Neural-network predictions (not simulated directly).

Calculations on RbLiTiF6 (P21/c) with ML-r²SCAN yield a predicted band-gap energy of 5.46 eV. Calculations on Pt (001) on top of YAlO3 (100) with ML-r²SCAN+rVV10 with HSE06 band edges yield an Ec − EF at the interface of 4.04 eV. Calculations on SrZr0.75Sn0.25O3/BiAl0.25Y0.75O3 on LaInO3(001) with an ML model of a dielectric-dependent hybrid with spin–orbit coupling (remark: this method failed a lab check) yield a valence-band offset (first layer minus the second layer) of -1.38 eV. Calculations on Ba3Sr2Cr4F18 (Pcca) with ML-r²SCAN+U and HSE06 yield an optical dielectric constant of 2.36. With ML-GGA-PBEsol, we obtain for Sc5Sb3 (Fmm2) an electrical resistivity at 300 K of 79 μΩ-cm. Calculations on Zn3PaO6 (P-3) with ML-r²SCAN (remark: without LO-TO splitting) yield a maximum zone-center phonon frequency (no LO-TO splitting) of 705 cm⁻¹. Calculations on ZnSe/GaSb0.375As0.625, pseudomorphic on InP(110) with ML-HSE06 with spin–orbit coupling (remark: this method failed a lab check) yield a conduction-band offset (second layer minus the first layer) of -0.03 eV. Calculations on the (010) surface of Ga4SnSe7 (Pc) with ML-r²SCAN yield a surface formation energy of 0.33 J/m2. Calculations on LaZn on InGaAs2(110) with ML-r²SCAN yield a specific interfacial energy of -1.81 J/m2. With ML-r²SCAN, we obtain for amorphous Si-Nb-Sc-O (cation ratio Si:Nb:Sc = 76:15:9) (remark: a learned potential made the glass) a static dielectric constant of 5.63. With ML-r²SCAN, we obtain for amorphous Ti76La19Ta5 oxide (remark: a learned potential made the glass) a static dielectric constant of 29.5. Calculations on the a-SiO2/a-HfO2 interface with Li–Tl oxide interlayer (cation ratio 75:25) with ML-r²SCAN (remark: a learned potential made the glass; this method failed a lab check; the HfO2 is largely crystalline) yield a shift in threshold voltage of -1.044 V. With an ML model of a learned potential, we obtain for amorphous yttrium aluminum silicon oxide (Y0.54Al0.39Si0.07O1.535) a ρ of 4.21 g cm⁻³. With an ML model of a dielectric-dependent hybrid with spin–orbit coupling, we obtain for β-Ga1.5In0.5O3/β-Ga1.5Al0.5O3, pseudomorphic on β-In0.25Ga1.75O3(010) (remark: this method failed a lab check) a conduction-band offset (second layer minus the first layer) of 0.84 eV. With ML-r²SCAN+rVV10, we obtain for C13H19NO3 (P2_1) a static dielectric constant ε0 of 3.67. With ML-r²SCAN+rVV10, we obtain for the (051) facet of Hf7As2Te2 (Imm2) a surface formation energy of 1.51 J/m2. Calculations on the (01-16) facet of BiTe3F17 (P3m1) with ML-r²SCAN+rVV10 yield an IP of 9.03 eV. With ML-r²SCAN and r²SCAN+rVV10, we obtain for YBi3S6 (P21/m) a static dielectric constant ε0 of 34.9. Calculations on a TaN (11-20) [P-6m2] contact to Gd2O3 (110) [Ia-3] with ML-r²SCAN+rVV10 with HSE06 band edges (remark: this method failed a lab check; 4f levels left out) yield an Ec − EF at the interface of 1.04 eV. Calculations on Tl4Ca8FeTiY10O39 (P1) with ML-r²SCAN+U yield a bulk elastic modulus of 127 GPa. With ML-r²SCAN with HSE06's shift, we obtain for amorphous Ga53Zr47 oxide (remark: a learned potential made the glass; this method failed a lab check) a predicted Tauc optical gap of 4.90 eV. With ML-r²SCAN, we obtain for Ba2Zr3Ag (R-3m) a Drude plasma frequency of 2.93 eV. Calculations on an oxygen-site vacancy in ordered Mg2Zr0.125Ti0.875O4 (C2) (Δμ at the growth limit of lowest defect ΔHf) with ML-r²SCAN with HSE06 band edges (remark: further charges may be stable) yield a formation energy with the Fermi level at midgap of -0.58 eV. Calculations on amorphous Zr-Te-Se (32 at.% Te and 17 at.% Se, balance Zr) with ML-r²SCAN+rVV10 (remark: a learned potential made the glass) yield a ΔE_form of -0.85 eV/atom. With ML-r²SCAN, we obtain for MnPd3Cu2 (Cmmm) a predicted band-gap energy of 0.00 eV. Calculations on Fe7Pd (Im-3m) with ML-GGA-PBEsol yield an electrical resistivity at 300 K of 6.3 μΩ-cm. With ML-r²SCAN, we obtain for glassy (B$_{2}$O$_{3}$)$_{0.321}$(P$_{2}$O$_{5}$)$_{0.139}$(CaO)$_{0.277}$(ZnO)$_{0.263}$ (remark: a learned potential made the glass) a static dielectric constant of 7.06. With ML-optB86b-vdW, we obtain for Pr2NCl3 (Ibam) (remark: 4f levels left out) a predicted band-gap energy of 3.43 eV. Calculations on ZrO(CO3) (zirconyl carbonate) (P2_1/c) with ML-HSE06 with spin-orbit coupling where it matters, over all directions yield an average electron effective mass of 1.67 m₀. With ML-r²SCAN, we obtain for Ti2Zr3N4 (C2/m) an electrical resistivity at 300 K of 49 μΩ-cm. Calculations on the (110) facet of CuCo5S8 (F-43m) with ML-r²SCAN yield a surface formation energy of 0.99 J/m2. Calculations on the (111) surface of Li2AgGa (F-43m) with an ML model of the study of adsorption in HSE06+D4 (starting from r²SCAN's structures) yield a HSE06+D4 adsorption energy of oxygen of -0.95 eV.